{"formula": "La2Ir2Ga", "sg": "Cmce", "xc": "ML-DFT (r2SCAN)", "predicted bandgap energy [eV]": 0.00}
{"formula": "YHfNbO6", "sg": "P-31c", "xc": "ML-DFT (r2SCAN)", "predicted bandgap energy [eV]": 4.17}
{"formula": "Ca2SO5", "sg": "C2/c", "xc": "ML-DFT (r2SCAN)", "predicted bandgap energy [eV]": 5.30}
{"formula": "Ge3MnV2O6", "sg": "P2/m", "xc": "ML-r²SCAN+U", "predicted bandgap energy [eV]": 0.00}